These calculated values have been blurred a little, so none is exact

At the approximate HSE06 level, the Si_Ga-Si_Ga pair in zinc-blende GaP (F-43m) shows a binding energy of the pair in charge state +1 of 0.31 eV.
According to approximate HSE06, a vacancy left by a missing O atom immediately neighbouring P occupying one Si site in zircon-type ZrSiO4 has a binding energy when E_F lies at the valence band's top of -0.7 eV.
At the approximate HSE06 level, S on the O sublattice and Zr occupying one Si site side by side in α-quartz SiO2 (remark: S_O–Zr_Si(+3) may not be converged; the host may rearrange around S_O–Zr_Si(+2)) shows a +3/+2 thermodynamic level (from VBM) of 0.07 eV.
At the approximate HSE06 level, one B atom in place of a host Ga atom as a nearest neighbour of substitutional Zn on the Ga site in wurtzite GaN shows a transition level above valence band (0/-1) of 0.68 eV.
At the approximate HSE06 level, the first-neighbour pair formed by the W-on-Hf substitution and the O_i defect in HfZrO4 (Pc) (an ordered alloy) shows a binding energy for W_Hf(+2) + O_i(0) → W_Hf–O_i(+2) of 0.31 eV.
At the approximate HSE06 level, a complex of Ti substituting for Zr and a vacancy left by a missing Zr atom at nearest-neighbour separation in monoclinic ZrO2 (remark: the host may rearrange around Ti_Zr–v_Zr(0); Ti_Zr–v_Zr can rearrange into a lower defect; the host may rearrange around v_Zr(0); v_Zr can rearrange into a lower defect) shows a fixed-charge binding energy (q = 0) of 0.48 eV.
At the approximate HSE06 level, the Mg_Al-N_O pair in rhombohedral LaAlO3 (R-3c) (remark: Mg_Al–N_O(+1) has rearranged away from the named sites; the host may rearrange around Mg_Al–N_O(+1); the host may rearrange around N_O(+2)) shows a binding energy (attraction positive) for Mg_Al(-1) + N_O(+2) → Mg_Al–N_O(+1) of 0.3 eV.
According to approximate HSE06, the V_Si-Li_i pair in silicon (remark: the atom fills the vacancy) has a 0/-1 level, VBM-referenced of 1.13 eV.